Rough figures, taken from calculations and perturbed at random

Calculations on Ti occupying one Zr site and substitutional N on the O site side by side in monoclinic ZrO2 (P21/c) with approximate HSE06 yield a transition level below conduction band (+2/-1) of 3.34 eV.
With approximate HSE06, we obtain for the Si_Al-V_As pair in zinc-blende AlAs (F-43m) (remark: Si_Al–v_As can rearrange into a lower defect) an energy of the 0/-1 transition below the conduction band bottom of 0.57 eV.
Calculations on the nearest-neighbour configuration of one N atom in place of a host O atom and Al substituting for Ga in crystalline InGaZnO4, with Ga and Zn ordered in rows with approximate HSE06 yield a transition level below conduction band (0/-1) of 0.52 eV.
Calculations on a V_As vacancy beside Te substituting for As in zinc-blende GaAs with approximate HSE06 (remark: the host may rearrange around Te_As–v_As(0); Te_As–v_As can rearrange into a lower defect) yield a E_C − ε(+2/0) of 1.29 eV.
With approximate HSE06, we obtain for substitutional N on the Se site with the N-on-Se substitution as its nearest neighbour in 2H-WSe2 (P63/mmc) (remark: N_Se–N_Se(-1) has its parts in two layers) a 0/-1 level below the conduction band minimum of 1.43 eV.
With approximate HSE06, we obtain for the nearest-neighbour configuration of substitutional Zn on the Sn site and Zn on the Sn sublattice in rutile SnO2 (P42/mnm) (remark: Zn_Sn–Zn_Sn(-4) may not be converged) a depth of the -3/-4 level below the CBM of 0.44 eV.
Calculations on the Ge_La substitutional defect next to the Ge_La substitutional defect in hexagonal La2O3 (P-3m1) with approximate HSE06 yield a 0/-2 level below the conduction band minimum of 1.57 eV.
Calculations on interstitial Na in the first coordination shell of Ga substituting for Si in α-quartz SiO2 with approximate HSE06 yield a distance of the +1/0 level below the conduction band of 7.4 eV.
Calculations on Al on Zr's site next to C on O's site in HfZrO4 (Pc) (an ordered alloy) with approximate HSE06 (remark: the host may rearrange around Al_Zr–C_O(+5); Al_Zr–C_O(+5) may not be converged) yield an energy of the +5/+3 transition below the conduction band bottom of 3.15 eV.
With approximate HSE06, we obtain for one Pt atom in place of a host Si atom and Bi occupying one Si site side by side in diamond cubic Si (remark: Bi_Si–Pt_Si(-1) has rearranged away from the named sites) a depth of the 0/-1 level below the CBM of 0.71 eV.
Calculations on a complex of a vacancy on the silicon site and an oxygen interstitial in SiGe, ordered as zinc blende (the real alloy is random) with approximate HSE06 (remark: v_Si–O_i(0) can rearrange into a lower defect; at or just beyond a band edge in HSE06) yield a transition level below conduction band (+1/0) of 1.21 eV.
With approximate HSE06, we obtain for a nearest-neighbor pair of a vacancy on the Mg site and a Ti_Mg substitution in rock-salt MgO a CBM-referenced depth of ε(0/-1) of 2.61 eV.
Calculations on C substituting for Si adjacent to the O-on-N substitution in β-Si3N4 with approximate HSE06 (remark: some electrons of C_Si–O_N(-3) may be the host's own; C_Si–O_N(-7) can rearrange into a lower defect; the host may rearrange around C_Si–O_N(-7); C_Si–O_N(-7) may not be converged; some electrons of C_Si–O_N(-7) may be the host's own) yield a charge transition level (-3/-7) below the conduction band minimum of 0.23 eV.
Calculations on P on Si's site in orthorhombic Si2N2O with approximate HSE06 yield a +1/-1 thermodynamic level below the CBM of 2.48 eV.
With approximate HSE06, we obtain for hafnium substituting for aluminum paired with an aluminum vacancy in θ-Al2O3 a ε(0/-1) measured down from the conduction band edge of 5.25 eV.